Please note that all values here are machine-learned estimates of the indicated method's results, not actual calculations or measurements. Some random noise has been added.

The ML-HSE binding energy (positive if they attract) (between neutral defects) for the Mn-P pair (Mn_i–P_Te) in zinc-blende ZnTe is about 2.1 eV.
The ML-r²SCAN number for the work of separation after relaxation of Nb(110) in contact with Ti₂N(111) across an interface containing a sheet density of 1.3e15 carbon atoms per cm² (remark: not checked against measurements) is about 2.42 J m-2.
For the minimum segregation energy (interface minus semiconductor interior, at the most favourable site) for interstitial zirconium at the buried interface of TiB₂-covered Si(111) (remark: an idealized interface), the ML-r²SCAN value is -1.63 eV.
The film-substrate work of separation (including relaxation, with the impurity remaining on the surface where it is more stable) obtained with ML-r2SCAN+rVV10 for an interface holding hydrogen impurities at 2.4e14 cm⁻² between Pd(001) and O-terminated PtCoO₂(0001) (remark: this method has passed no lab check, and failed one on pairs that react) is about 1.7 J m-2.
Going by ML-HSE, the interstitial-to-cluster binding energy for the N_i defect attached to a cluster of two Te substituted next to a vacancy in α-Ge (remark: all defects neutral) should be about 2.35 eV.
